Machine-learning estimates, not calculations

According to estimated r2SCAN+rVV10, orthorhombic IrGe (001) on a rhombohedral KYS₂ (0001) substrate (remark: this method failed a lab check: work of separation) has a work of interfacial separation of 0.38 J m-2.
At the estimated r2SCAN+rVV10 level, ZrSi2-type hafnium digermanide (010) on a tetragonal praseodymium oxyiodide (001) substrate (remark: this method failed a lab check: work of separation) shows a work of interfacial separation of 0.32 J m-2.
At the estimated r2SCAN+rVV10 level, B20 PdGa (100) on a cubic strontium fluoride (111) substrate (remark: this method failed a lab check: work of separation) shows a work of interfacial separation of 0.44 J m-2.
At the estimated r2SCAN+rVV10 level, cubic cobalt monosilicide (110) on a tetragonal dititanium nitride (110) substrate shows a work of interfacial separation of 4.26 J m-2.
According to estimated r2SCAN+rVV10, orthorhombic YGe (010) on a zircon-type calcium chromate (101) substrate (remark: this method failed a lab check: work of separation) has a work of interfacial separation of 2.18 J m-2.
According to estimated r2SCAN+rVV10, cubic scandium antimonide (100) on a cubic barium oxide (100) substrate (remark: this method failed a lab check: work of separation) has a work of interfacial separation of 0.55 J m-2.
According to estimated r2SCAN+rVV10, tetragonal BaNb₄O₆ (001) on a cubic indium phosphide (100) substrate (remark: this method failed a lab check: work of separation) has a work of interfacial separation of 1.38 J m-2.
At the estimated r2SCAN+rVV10 level, I4/mcm CuAl2(110) on P6/mmm SrAg5(11-21) shows a work of interfacial separation of 1.91 J m-2.
According to estimated r2SCAN+rVV10, rock-salt cadmium oxide (100) on a cubic zinc sulfide (100) substrate has a work of interfacial separation of 0.98 J m-2.
At the estimated r2SCAN+rVV10 level, cubic vanadium dihydride (111) on an orthorhombic Ti₃B₄ (001) substrate shows a work of interfacial separation of 2.94 J m-2.
According to estimated r2SCAN+rVV10, hexagonal ZrNi₃ (101̄0) on a perovskite potassium magnesium hydride (110) substrate (remark: this method failed a lab check: work of separation) has a work of interfacial separation of 1.88 J m-2.
According to estimated r2SCAN+rVV10, orthorhombic BiTi₈O₇ (010) on an orthorhombic hafnium disilicide (021) substrate has a work of interfacial separation of 1.71 J m-2.